Estimated by a model fitted to DFT

I4/mcm Nb5Si3(101) on P6/mmm BaAg5(0001) by ML-estimated r2SCAN+rVV10 -> work of separation W_sep 2.31 J m⁻²
Fm-3m Pd(110) on R-3m NaHF2(01-12) by ML-estimated r2SCAN+rVV10 (remark: this method failed a lab check: work of separation) -> work of separation W_sep 0.5 J m⁻²